All results below come from a machine-learned surrogate that estimates what the named method would give; none is a calculation or measurement. Some random noise has been added.

Checked the ML-r2SCAN energy of segregation (dopant at the optimal interface site minus dopant in the semiconductor) for an interface between ScPt3 and silicon (111) containing a single Ge atom replacing Si (remark: an idealized interface) and got about 0.0 eV.
What does ML-r2SCAN give for the segregation energy per dopant atom of the Hf interstitial in the interfacial region of palladium monogermanide (MnP type)/silicon (111) (remark: an idealized interface)? -1.96 eV.
ML-r2SCAN segregation energy (minimum dopant energy over interface sites minus its energy within the semiconductor) for a single Ga atom replacing Si in the interfacial region of Zr5Ge3/silicon (111) (remark: an idealized interface): -0.8 eV.
ML-r2SCAN puts the segregation energy per atom (most stable interface position minus a position inside the semiconductor) for substitutional Ge on the Si site at the buried interface of scandium monosilicide (CrB type)-covered silicon (111) (remark: an idealized interface) at -0.1 eV.
Applied to the iron/germanium (110) interface with Ta at an interstitial site (remark: an idealized interface), ML-r2SCAN gives the dopant segregation energy (positive if the dopant prefers the semiconductor interior to every interface site) as about -4.03 eV.
Within the ML-r2SCAN approximation, the interfacial segregation energy (energy at the preferred interface site, taking the semiconductor interior as zero) for an interstitial C atom at the plane of contact between copper and SiGe (110) (remark: an idealized interface) takes the value about -0.8 eV.
